formula; symmetry; theory; Poisson coefficient
monoclinic Sr7Cr2Si8S6; Cm, No. 8; ML-DFT (r2SCAN); 0.235